Surrogate-model predictions

ML-r²SCAN+rVV10 run on In(001) on top of VB2(10-12) finished: work of separation = 2.47 J/m²
ML-r²SCAN+rVV10 run on P42/mnm TaO2(100) on Pmn21 Ag3AsS4(010) (remark: this method failed a lab check: work of separation) finished: work of separation = 0.98 J/m²
ML-r²SCAN+rVV10 run on Ba3SnO(110) on top of TbNiSb(110) (remark: this method failed a lab check: work of separation) finished: work of separation = 1.13 J/m²
ML-r²SCAN+rVV10 run on MgAu(100) on top of LaSn3(100) finished: work of separation = 2.11 J/m²
ML-r²SCAN+rVV10 run on Pnma Cr3C2(101) on I-42d ZnGeAs2(101) (remark: this method failed a lab check: work of separation) finished: work of separation = 2.26 J/m²
ML-r²SCAN+rVV10 run on CuTe(001) on top of hexagonal NbN(10-10) finished: work of separation = 0.37 J/m²
ML-r²SCAN+rVV10 run on P4/mmm MnAl(201) on R-3m As(0001) finished: work of separation = 1.39 J/m²
ML-r²SCAN+rVV10 run on Fd-3m LaMg2(110) on Pnma Pt2Ge3(100) finished: work of separation = 3.01 J/m²
ML-r²SCAN+rVV10 run on Cmcm Fe3Al2Si4(001) on I4/m Ta4N5(100) finished: work of separation = 2.77 J/m²
ML-r²SCAN+rVV10 run on Ag(111) on top of Nb2C(100) finished: work of separation = 2.53 J/m²
ML-r²SCAN+rVV10 run on AlF3(10-11) on top of B(10-11) finished: work of separation = 2.3 J/m²
ML-r²SCAN+rVV10 run on V2AlC(0001) on top of ferroelectric orthorhombic ZrO2(210) (remark: this method failed a lab check: work of separation) finished: work of separation = 2.1 J/m²